None of the values below was calculated or measured; each is a machine-learned estimate of what the named method would yield. Some random noise has been added.

In this work, the work of separation (relaxed, with the impurity staying on whichever surface gives the lower energy) for Al(111) on C49-type HfSi2(101) with B at a coverage of 0.40 ML between them (remark: this method has passed no lab check, and failed one on pairs that react) at the ML-r2SCAN+rVV10 level is 2.28 J/m².
The ML-r2SCAN prediction for the segregation energy per dopant atom of B substituting for Ge where TiAl3 (D022) meets Ge(001) (remark: an idealized interface) is about -0.9 eV.
The table lists the ML-HSE06 pair dissociation energy (energy needed to split the neutral pair into isolated neutral defects) for Zr on the Si sublattice and H substituting for Si side by side in Si as 2.9 eV.
Method: ML-HSE06; property: neutral-state binding energy; structure: one Ru atom adsorbed on the sheet directly beside one Bi atom in place of a host W atom in monolayer WS2; value: about 4.5 eV.
The pairwise binding energy that ML-HSE06 assigns to a defect pair in TiO2 (P42/mnm) with N substituting for O next to Cr occupying one Ti site (remark: all defects neutral) is 1.6 eV.
Turning to Si on a host lattice site at the interface between MoAl5 (relaxed from COD 1522874) and Ge(111) (remark: an idealized interface), the ML-r2SCAN interfacial segregation energy amounts to 0.30 eV.
[ML-HSE06] The pairing energy (isolated neutral defects minus neutral pair, positive if bound) for bulk 2H-WS2 with an interstitial Cr atom sitting right next to one Ni atom in place of a host W atom is 4.4 eV.
The entry for the Bi(0001)/polar orthorhombic hafnia-type HfO2(110) boundary decorated with 4.8e14 C atoms per square centimetre (remark: this method failed a lab check: a work of adhesion's change between two substrates) records the ML-r2SCAN+rVV10 relaxed work of adhesion as 0.28 J/m².
We report the ML-r2SCAN+rVV10 relaxed adhesion energy (work per area to split the interface, minimized over which surface keeps the impurity) for a film of Ba(110) on LaB6(111) (calcium hexaboride structure) with 2.25 ML of C at the interface (remark: this method has passed no lab check, and failed one on pairs that react) as 0.9 J/m².
As for an interface holding F at 2.00 monolayer coverage between Sb(0001) and TaN-ended ε-Fe2N-type Ta2N(-12-11) (remark: not checked against measurements), the relaxed film-substrate work of separation with ML-r2SCAN comes out at 0.2 J/m².
For the defect in germanium made by adding Pd at an interstitial site to the dopant-decorated vacancy Sb4V (remark: all defects neutral), the interstitial trapping energy at the ML-HSE06 level of theory is about 1.7 eV.
In ML-HSE06, the overall binding energy associated with the Be4V cluster in Ge (remark: all defects neutral) is 2.5 eV.
Note on the Si_Ge substitutional defect at the interface of amorphous Al2Si2O7 on Ge(001) (remark: an idealized interface; a learned potential made the glass): segregation energy per dopant atom with ML-r2SCAN is about -2.4 eV.
Our ML-r2SCAN+rVV10 estimate of the interfacial work of separation (both surfaces relaxed, impurity retained by the one that binds it more strongly) for a layer of Cu(111) on a substrate of B2O3(01-11) (trigonal boria structure) with F at 2.6 atoms per nm² sandwiched between them (remark: this method failed a lab check: a work of adhesion's change between two substrates) is about 0.6 J/m².
For a vacancy decorated with two Sn and two Ga on adjacent substitutional sites in germanium, the ML-HSE06 full dissociation energy (cost of separating the cluster into a vacancy and individual dopants, all neutral) is 2.2 eV.
In this work, the work of separation for Nb(110) on ZrO2(100) (polar orthorhombic hafnia structure) with 10.4 atoms/nm² of H between them (remark: this method failed a lab check: a work of adhesion's change between two substrates) at the ML-r2SCAN+rVV10 level is 1.7 J/m².
Applied to substitutional In on the Ge site in the interfacial region of Zr2Si/Ge(001) (remark: an idealized interface), ML-r2SCAN gives the segregation energy (energy change on moving the dopant from inside the semiconductor to its most stable interface site) as -0.72 eV.
